Rough figures, taken from calculations and perturbed at random.

In approximate HSE, the top of the highest hop in which the guest moves associated with Ga migration by the vacancy mechanism in AlAs (F-43m, zinc-blende, on Al's site, paired with a vacancy of Al, charge -3) is 1.52 eV.
Within approximate r²SCAN, the top of the highest hop in which the guest moves for V$_{As}$-mediated N$_{As}$ diffusion in tetragonal ordered In$_{0.5}$Ga$_{0.5}$As (P-4m2, ordered zinc-blende, q = +1) comes to about 2.97 eV.
For reference, the approximate r²SCAN top of the highest hop in which the guest moves for Ta migration by the vacancy mechanism in Rh (Fm-3m, fcc, on Rh's site, paired with a vacancy of Rh) is about 2.04 eV.
Note on V$_{Ni}$-mediated Cr$_{Ni}$ diffusion in orthorhombic NiSi (Pnma, orthorhombic): top of the highest hop in which the guest moves with approximate r²SCAN is 2.3 eV.
The short answer is that the approximate r²SCAN top of the highest hop in which the guest moves for V$_{Hf}$-mediated Mg$_{Hf}$ diffusion in monoclinic HfO$_2$ (P2$_1$/c, monoclinic, q = -6) (remark: The guest and the vacancy have formal charges of one sign, so they may repel, and be kept together only by the definition) is 1.04 eV.
For a system consisting of V$_{Ga}$-mediated B$_{Ga}$ diffusion in GaN (q = -3), the approximate r²SCAN top of the highest hop in which the guest moves is 2.02 eV.
Modelling V$_{O}$-mediated N$_{O}$ diffusion in trigonal La$_2$O$_3$ (P-3m1, hexagonal, q = -1) (remark: At the highest saddle the closed shell isn't the lowest electronic state) with approximate r²SCAN, one finds that the top of the highest hop in which the guest moves is 1.70 eV.
Approximate r²SCAN predicts the top of the highest hop in which the guest moves for V$_{In}$-mediated Y$_{In}$ diffusion in InP (q = -3) to be 0.1 eV.
Property: top of the highest hop in which the guest moves; system: V$_{Hf}$-mediated Y$_{Hf}$ diffusion in monoclinic HfO$_2$ (P2$_1$/c, monoclinic, q = -5) (remark: The guest and the vacancy have formal charges of one sign, so they may repel, and be kept together only by the definition); approximate HSE value: about 2.64 eV.
Approximate r²SCAN puts the top of the highest hop in which the guest moves for V$_{Ti}$-mediated Zr$_{Ti}$ diffusion in cubic TiC (Fm-3m, rock-salt) (remark: The C atoms round a vacancy of Ti can bond to each other in many ways, of which a search meets only some) at about 5.23 eV.
For Cl migration by the vacancy mechanism in SnO2 (P42/mnm, rutile, on O's site, paired with a vacancy of O, charge +3), we find the approximate HSE top of the highest hop in which the guest moves to be about 1.55 eV.
The top of the highest hop in which the guest moves for V$_{O}$-mediated S$_{O}$ diffusion in cubic Al$_5$Y$_3$O$_{12}$ (Ia-3d, garnet, q = 0) (remark: At the highest saddle the closed shell isn't the lowest electronic state), according to approximate r²SCAN, is 3.2 eV.
Density functional theory with approximate r²SCAN puts the top of the highest hop in which the guest moves for V$_{Nb}$-mediated Pt$_{Nb}$ diffusion in Nb at 1.65 eV.
The approximate r²SCAN data give the top of the highest hop in which the guest moves for V$_{Nb}$-mediated W$_{Nb}$ diffusion in Nb as about 1.87 eV.
Note that the approximate HSE top of the highest hop in which the guest moves for V$_{Ti}$-mediated Sc$_{Ti}$ diffusion in tetragonal TiO$_2$ (I4$_1$/amd, anatase, q = -5) (remark: The guest and the vacancy have formal charges of one sign, so they may repel, and be kept together only by the definition) is about 2.3 eV.
